# Predictions of a model fitted to DFT for known or invented materials (not simulated directly)

1. Fe2Ta (I4/mmm), (110) face: ML-r2SCAN work function 4.66 eV
2. amorphous Si0.85Al0.15O0.715N0.807: ML-r2SCAN+rVV10 (remark: a learned potential made the glass) formation energy -1.89 eV/atom
3. Si (111)–Cu2As interface: ML-r2SCAN interface energy 0.27 J/m²
4. amorphous Si20Sb11Te22Se47: an ML model of a learned potential density 4.11 g/cm³
5. AlAs (110)–Pd2Ga interface: ML-r2SCAN interface energy 0.82 J/m²
6. AgZn2GaLa (P21/m): ML-r2SCAN plasma frequency 4.03 eV
7. Ru2SnSi (P4/mmm), (001) surface: ML-r2SCAN work function 4.30 eV
8. amorphous 37Ga2O3·38.4ZrO2·24.7TiO2: ML-r2SCAN with HSE06's shift (remark: a learned potential made the glass; this method failed a lab check) estimated Tauc gap 4.42 eV
9. CaF2 (P212121): ML-r2SCAN (remark: without LO-TO splitting) highest zone-center phonon frequency 434 cm⁻¹
10. ScK4O4 (C2/m): ML-r2SCAN estimated band gap 0.28 eV
11. Nb9In4Cu2Sn2B4 (Pm): ML-r2SCAN plasma frequency 2.63 eV
12. GaN–a-ScN interface: ML-r2SCAN with hybrid band edges (remark: a learned potential made the glass; this method failed a lab check) electron barrier 0.23 eV
13. LaB5C (P4mm): ML-r2SCAN bulk modulus 178 GPa
14. SnHfO4 (P2/c): ML-r2SCANh electronic permittivity 4.04
15. Si (100)–LaZn5 interface: ML-r2SCAN with HSE06 band edges (remark: this method failed a lab check) electron barrier 0.28 eV
16. amorphous C58Al42 oxynitride with 17% N: ML-r2SCAN+rVV10 (remark: a learned potential made the glass) Young's modulus 91 GPa